Values estimated by a neural network for real and hypothetical materials (not calculations).

ML-HSE06 hybrid DFT run on W2V4Cs9I27 [P4/mmm] finished: ε_inf = 4.29
ML-r2SCAN+U and HSE06 run on Tl2Ni(H2P2O7)2·2H2O [P-1] finished: ε_inf = 2.65
ML-HSE06 hybrid DFT run on HoCl2I [C2/c] finished: ε_inf = 3.36
ML-r2SCAN and r2SCAN+rVV10 run on C6H10N4O8S2Mg [P-1] finished: ε_inf = 2.62
ML-r2SCAN and r2SCAN+rVV10 run on TiHFrN2 [P3m1] finished: ε_inf = 5.85
ML-r2SCAN meta-GGA run on Hf2CuAg3O6 [P6_3] finished: ε_inf = 5.63
ML-r2SCAN meta-GGA run on Zn4Mg6Si10As5P15 [C2] finished: ε_inf = 8.8
ML-r2SCAN and r2SCAN+rVV10 run on HgBa2Te3 [P6_3mc] finished: ε_inf = 7.36
ML-r2SCAN and r2SCAN+rVV10 run on Sr2BaTe3 [Immm] finished: ε_inf = 5.36
ML-r2SCAN and r2SCAN+rVV10 run on Cs3GeTe3 [C2/m] finished: ε_inf = 4.91
ML-HSE06 hybrid DFT run on V2CaO6 [Pnma] finished: ε_inf = 4.31
ML-r2SCAN meta-GGA run on BaCaSi2P4 [I-4] finished: high-frequency dielectric constant ε∞ (r2SCAN) = 8.6